Machine-learning estimates, not calculations

{"formula": "β-Ga2O3", "case": "extra, interstitial H atom beside a Co interstitial", "xc": "ML-estimated HSE06", "complex binding energy with E_F at the conduction band's bottom [eV]": -0.01}